Learned estimates of DFT results for known or invented materials (not calculations).

Compound	Space group	Functional	Incompressibility [GPa]
TlCuHf$_2$	No. 123	ML-DFT-r2SCAN	117
IrTcHf$_2$	No. 5	ML-DFT-r2SCAN	214
Sc$_6$In$_3$SiRu$_3$Pt$_9$	No. 146	ML-DFT-r2SCAN	171
PdCu$_4$Cr$_5$Se$_{12}$	No. 216	ML-DFT-r2SCAN	79
Tb2PtZn3	#166	ML-DFT-r2SCAN	99
Sm3TlCo	Pm-3m	ML-DFT-r2SCAN	59
TiZn$_2$O$_4$	No. 12	ML-DFT-r2SCAN	133
Al7Ir5	Cmmm	ML-DFT-r2SCAN	203